# ML estimates for materials that may not exist

We ran ML-r²SCAN on amorphous SiO2/HfO2 with an oxide layer of 50% La and 50% Na, at 10.9×10¹⁴ cations/cm² (remark: a learned potential made the glass; this method failed a lab check; the HfO2 is largely crystalline) and found that its threshold shift is -1.200 V.

We ran ML-r²SCAN on Ga₃Al₅ (#69) and found that its plasma frequency is 9.91 eV.

When an InₓGa₁₋ₓP (x = 0.1875)/GaAs heterostructure, strained to In₀.₂₅Ga₀.₇₅P (001) is calculated with ML-HSE06 + SOC (remark: this method failed a lab check), the hole barrier from the first layer into the second is -0.56 eV.

When Rb on Br's site in Rb2OsBr4F2 (C2/m) is calculated with ML-r2SCAN with HSE06 band edges (remark: further charges may be stable), the transition level above valence band (0/-1) is 1.77 eV.